| formula | space group | case | theory | ionization energy [eV] |
|---|---|---|---|---|
| RaTeO3 | P21/c | (10-1) surface, from the bulk band edges | ML-HSE06 | 6.1 |
| ZnSnF6 | P-31c | (20-21) surface, from the bulk band edges | ML-HSE06 | 12.0 |
| scandium digermanate (Sc2Ge2O7) | C2/m, no. 12 | (001) surface, from the bulk band edges | ML-HSE06 | 9.1 |
| (100)-oriented IrSSb surface | Pbca, no. 61 | from the bulk band edges | ML-r²SCAN | 5.5 |